Within ML-r2SCAN, non-crystalline Ti-W-Zr-O (cation ratio Ti:W:Zr = 80:14:6) (remark: a learned potential made the glass) is found to have a static dielectric constant ε0 of 27.0.